# ML estimates (not simulated directly)

[ML-r2SCAN with HSE06 band edges] NbRh3 on ZnO(000-1) (remark: this method failed a lab check): n-type Schottky barrier = 0.11 eV